Learned estimates of DFT results for possibly hypothetical materials (not first-principles results)

Within ML-r²SCAN+rVV10, a (111) slab of Nd2ZnSb4 in P-4m2 is found to have a surface energy of 0.87 J/m².